ML estimates for materials that may not exist (not simulated directly):

[ML-r2SCAN] orthorhombic Ca2 Ge1 O5 (No. 44), (110) surface plane: estimated surface band gap = 2.97 eV
[ML-r2SCAN] orthorhombic Mg2 N3 Ta1 (No. 36), (130) surface plane: estimated surface band gap = 1.79 eV
[ML-r2SCAN] orthorhombic O8 P1 Rb2 Sb1 Ti1 (No. 73), (011) surface plane: estimated surface band gap = 2.80 eV
[ML-r2SCAN] LiLaW2O8 (P2/c), (011) surface: estimated surface band gap = 4.05 eV